Estimates for ideal, clean interfaces

| compound | method | ideal work of separation [J m⁻²] |
|---|---|---|
| P-62m Pd2Si(0001) on C2/m TaTe2(20-1) | ML-predicted r2SCAN+rVV10 | 1.29 |